About these data: all values are estimated by a machine-learned model of the named method and are neither calculated nor measured. Some random noise has been added.

The entry for one Ti atom in an interstitial position attached to the Te3V cluster in silicon records the estimated HSE06 attachment energy (one extra neutral interstitial joining a neutral cluster, positive if bound) as 1.2 eV.
Note on the nearest-neighbour pair of interstitial Zn and a single Zr atom replacing Ga in InGaAs2: neutral-pair binding energy with estimated HSE06 is 0.80 eV.
Here the interstitial trapping energy (energy before capture minus energy after, neutral charge states throughout) for the defect in silicon made by adding the Al interstitial to a single N4V defect is given by estimated HSE06 as 1.54 eV.
Note on a vacancy decorated with one Si and one Te on adjacent substitutional sites in germanium: full dissociation energy (cost of separating the cluster into a vacancy and individual dopants, all neutral) with estimated HSE06 is 2.4 eV.
For reference, the estimated HSE06 neutral-interstitial binding energy for an interstitial Cu atom bound to a single Mg2V defect in Si is 1.7 eV.
With estimated HSE06, the stepwise interstitial binding energy for the Mn_i defect bound to the CV complex in Ge (remark: all defects neutral) is 4.7 eV.
Question: For W(110) deposited over H at a dose of 6.8e14 cm^-2 on PtSi(111) (MnP structure) (remark: this method has passed no lab check, and failed one on pairs that react), what is the relaxed work of separation (impurity left on the energetically preferred surface) in estimated r2SCAN+rVV10? Answer: 3.02 J/m².
When a layer of Pt3Sn(111) on a substrate of rutile-type MgF2(101) with 13.8 H atoms per square nanometre sandwiched between them (remark: this method failed a lab check: a work of adhesion's change between two substrates) is treated with estimated r2SCAN+rVV10, the work of separation after relaxation is 0.4 J/m².
Next is an empty W lattice site and a single Pd interstitial in adjacent positions in the bulk 2H-WS2 lattice, where estimated HSE06 puts the neutral complex binding energy at 3.01 eV.
Result for an extra Ni atom between lattice sites at the boundary between Ge(110) and a film of Be (remark: an idealized interface), estimated r2SCAN level, segregation energy (energy change on moving the dopant from inside the semiconductor to its most stable interface site): -2.04 eV.
